crystal, symmetry, theory, work function φ [eV]
tetragonal Mn₄Co (112) surface, "I4/mmm, #139", ML-r²SCAN, 4.07
tetragonal Zr₂VAl (103) surface, "P4/mmm, #123", ML-GGA-PBEsol, 3.92
tetragonal Sr₂Cu₂V (112) surface, "I4/mmm, #139", ML-r²SCAN, 2.71
rhombohedral Zr₁₆ScCo₆Ge₅ (101̄1) surface, "R3, #146", ML-r²SCAN, 3.55
orthorhombic Co₃InO (150) surface, "Cmcm, #63", ML-r²SCAN, 4.39
rhombohedral LiPb₃O₆ (21̄1̄3) surface, "R3, #146", ML-r²SCAN, 5.59
orthorhombic Ti₃Cr₂Si₃ (130) surface, "Cmcm, #63", ML-r²SCAN, 4.31
triclinic Rb₂Ba₅Sc₆H₄S₁₁ (001) surface, "P1, #1", ML-r²SCAN, 1.78